# Properties predicted by machine learning for real and hypothetical materials (not calculations)

Task: estimate the ML model of a dielectric-dependent hybrid + spin-orbit coupling result for the junction between SrHfO3 and Pb0.5Sr0.5ZrO3 (substrate: LaScO3(001)) (remark: this method failed a lab check).
Answer: band offset CBM(Sr0.5Pb0.5ZrO3) − CBM(SrHfO3) -0.86 eV

Task: estimate the ML-r2SCAN+rVV10 result for the neutral O vacancy in GaTa5O14 (C2, no. 5) (O-rich).
Answer: defect formation enthalpy ΔH_f 4.62 eV

Task: estimate the ML-RPBE result for the (100) surface of Rh3ZnC (Pm-3m).
Answer: DFT-RPBE adsorption energy E_ads of N -0.14 eV

Q: What does ML-r2SCAN+U+rVV10 give for PbH2Cl4 (C2/m, no. 12)?
A: The m_e* is 0.76 m0.